Machine-learning estimates, not calculations

Within surrogate HSE, a defect pair of Cu substituting for Si and Ge substituting for Si in 3C-SiC in F-43m, no. 216 is found to have a binding energy (positive if they attract) (Fermi level at the conduction band's bottom) of -0.21 eV.
A defect pair of Sc substituting for In and Zn substituting for In in bixbyite In2O3 was studied in surrogate HSE, where its binding energy (positive if they attract) (Sc_In(0) + Zn_In(+1) → Sc_In–Zn_In(+1)) equals 0.36 eV.
Within ML-predicted HSE, a defect pair of Sr substituting for Si and Mn in an interstitial position in beta-Si3N4 is found to have a binding energy (positive if they attract) (Sr_Si(-1) + Mn_i(+1) → Sr_Si–Mn_i(0)) of 2.93 eV.
A defect pair of C substituting for O and Ge substituting for Si in hafnon (HfSiO4) was studied in surrogate HSE, where its binding energy (positive if they attract) (C_O(-2) + Ge_Si(-2) → C_O–Ge_Si(-4)) equals -1.21 eV.
A Ti-vacancy complex in C in Fd-3m, no. 227 was studied in surrogate HSE, where its binding energy (positive if they attract) (Ti_C(0) + v_C(0) → Ti_C–v_C(0)) equals 7.36 eV.
A defect pair of Sc substituting for Ga and C in an interstitial position in GaN was studied in ML-estimated HSE, where its binding energy (positive if they attract) (Sc_Ga(0) + C_i(0) → Sc_Ga–C_i(0)) equals 0.48 eV.
Within ML-HSE, a defect pair of Cl in an interstitial position and Li in an interstitial position in Si is found to have a binding energy (positive if they attract) (Cl_i(0) + Li_i(+1) → Cl_i–Li_i(+1)) of 0.36 eV.
Within estimated HSE, a defect pair of Be substituting for Al and K substituting for Al in α-Al2O3 in R-3c, no. 167 is found to have a binding energy (positive if they attract) (Be_Al(+1) + K_Al(0) → Be_Al–K_Al(+1)) of 2.14 eV.
Within ML-predicted HSE, Hf on Si's site next to P on O's site in α-quartz SiO2 in P3221 is found to have a binding energy (positive if they attract) (Hf_Si(0) + P_O(+1) → Hf_Si–P_O(+1)) of 0.55 eV.
Within ML-estimated HSE, a defect pair of F substituting for O and Cl in an interstitial position in monoclinic ZrO2 in P21/c, no. 14 is found to have a binding energy (positive if they attract) (F_O(+1) + Cl_i(0) → F_O–Cl_i(+1)) of 0.2 eV.
Within ML-predicted HSE, C on Ge's site next to interstitial N in diamond-cubic Ge in Fd-3m is found to have a binding energy (positive if they attract) (Fermi level at the valence band's top) of 0.94 eV.
Within estimated HSE, Br on O's site next to interstitial Mg in MgO in Fm-3m is found to have a binding energy (positive if they attract) (between neutral defects) of 0.88 eV.